Learned estimates of DFT results for materials that may not exist (not first-principles results)

1. Cs3Ca2SnH3Cl6 in P-1: ML-r2SCAN+rVV10 formation energy per atom -1.78 eV atom⁻¹
2. AgSc2Te3 in Immm: ML-r²SCAN formation energy per atom -1.05 eV atom⁻¹
3. tricadmium silicate in R3m: ML-r²SCAN formation energy per atom -1.77 eV atom⁻¹
4. VGa12 in Im-3m: ML-r²SCAN formation energy per atom -0.02 eV atom⁻¹
5. Rb2NdInTe4 in P2/c: ML-r²SCAN formation energy per atom -1.24 eV atom⁻¹
6. Hg2TeSe in R3m: ML-r2SCAN+rVV10 formation energy per atom -0.16 eV atom⁻¹
7. Na2Zn3Hg3O10 in R-3m: ML-r²SCAN formation energy per atom -0.82 eV atom⁻¹
8. ZnLu in P-6m2: ML-r²SCAN formation energy per atom -0.31 eV atom⁻¹
9. ZnCa2N2 in Cmc21: ML-r²SCAN formation energy per atom -0.83 eV atom⁻¹
10. CaAg8Ga4 in P2: ML-r²SCAN formation energy per atom -0.12 eV atom⁻¹
11. MgNbSi2NiGe3 in Im-3m: ML-r²SCAN formation energy per atom -0.11 eV atom⁻¹
12. Ti2Au3Al in Cmmm: ML-r²SCAN formation energy per atom -0.44 eV atom⁻¹
13. Ag11Sb3 in P-6m2: ML-r²SCAN formation energy per atom 0.06 eV atom⁻¹
14. Zn4SeS3 in P-43m: ML-r2SCAN+rVV10 formation energy per atom -0.93 eV atom⁻¹
15. Ba3SrScTi4Ga9Ir3 in I212121: ML-r²SCAN formation energy per atom -0.61 eV atom⁻¹
16. Na2AcLaBr4O2 in C2/m: ML-r2SCAN+rVV10 formation energy per atom -2.60 eV atom⁻¹